Rough figures, taken from calculations and perturbed at random

approximate r2SCAN run on ZnS [F-43m], interstitial Br atoms in the +1 charge state, zinc-blende finished: migration barrier (in all three dimensions) = 1.08 eV